Estimates, from a fitted model

For InCuSe1.05S0.95: ML-estimated band gap E_g ≈ 1.38 eV
Ta8Fe exhibits an ML-estimated melting point of 2700 K.
Summary
Rb4Ti2BrO4F9
ML-estimated volume per atom: 16.86 Å^3
Sample: Sm2Zn0.9Co0.1NiO6. Known ML-estimated bandgap: 1.58 electron-volts.
Inset: NbAgGeRu3O11; ML-estimated electronic dielectric constant = 9.4.
ML-estimated band gap of potassium zinc gallium sulfide (KZn4Ga5S12) at 300 K: 2.84 eV
- Mg2Si0.7584Sn0.2Ge0.0316Sb0.01: ML-estimated compressional wave velocity ~ 6.7 mm/μs
We take the ML-estimated E_g of Ba5.9Sr0.1Er2Ti4O17 to be 3.9 electronvolts.
Room-temperature ML-estimated χ of CsNa2TlSb2: 2.21 electronvolts
# room-temperature ML-estimated modulus of rigidity for Bi3PPd2
value = '21.3 GPa'
The room-temperature ML-estimated total thermal conductivity of YV4BiS6O23 comes to 1.89 W/(m K).
We study praseodymium neodymium manganese silicide (Pr0.98Nd0.02MnSi), whose ML-estimated longitudinal wave velocity is 5.0 km·s⁻¹.